{"formula": "AgPI", "sg": "P-1", "xc": "ML-r2SCAN+rVV10", "predicted energy band gap [eV]": 1.10}
{"formula": "Na(110) on TiO2(101) (rutile structure)", "xc": "ML-r2SCAN+rVV10", "remark": "this method failed a lab check", "interface separation energy [J/m^2]": 1.19}